amorphous Ba76Ge14Hf10 oxide / ML-r2SCAN+rVV10 (remark: a learned potential made the glass) / ΔE_form -2.94 eV/atom
rhombohedral TcZn2Tl5 (space group R3, No. 146) / ML-DFT-r2SCAN / estimated energy band gap 0.00 eV
glassy silicon-arsenic-tellurium-sulfur (10 at.% Si, 5 at.% As, 68 at.% Te and 17 at.% S) / ML-r2SCAN+D3 (remark: a learned potential made the glass) / energy of formation per atom -0.03 eV/atom
monolayer MoSSe (Se side down) on Pb(100) / ML-r2SCAN+rVV10 / unrelaxed work of separation W_sep 0.38 J/m²
monoclinic Ga4RuAl (space group C2/c, No. 15) / ML-DFT-r2SCAN / intraband plasma frequency 3.44 eV
ZrO1.71P0.19/4H-SiC interface / ML-r2SCAN with hybrid band edges (remark: a learned potential made the glass; this method failed a lab check) / conduction band offset (insulator relative to the semiconductor) 0.38 eV
glassy La20.5Si18.9O44.2N16.3 / an ML model of a learned potential / specific mass 4.90 g/cc
BeF2(10-10)/Cu2ZnSnS4(100) heterojunction / ML-r2SCAN+rVV10 with HSE06 band edges / valence band offset (film relative to the substrate) -5.91 eV